| Compound | Symmetry | Theory | Remark | Result |
|---|---|---|---|---|
| Sr8Sb15AsO48 | Cm | ML-r2SCANh | - | total magnetic moment per atom 0.000 μ_B/atom |
| VLi2Ru | P4/mmm | ML-r2SCAN meta-GGA | - | absorptive part ε_2 of the interband dielectric function averaged from 800 to 2500 nm 32.0 |
| P6/mmm NdGa2(10-12) on R-3m Bi2Te3(0001) | - | ML-r2SCAN+rVV10 with HSE06 band edges | this method failed a lab check; 4f levels left out | Φ_Bp 0.99 eV |
| SrZnGaAl2 | I4mm | ML-r2SCAN meta-GGA | - | interband ε_2 at 1.25 eV 17.1 |